Rough figures, taken from calculations and perturbed at random

monoclinic HfO2 in P21/c, Al-on-Hf substitution next to substitutional Al on the Hf site; approximate HSE06; complex binding energy, Al_Hf(0) + Al_Hf(0) → Al_Hf–Al_Hf(0) 1.98 eV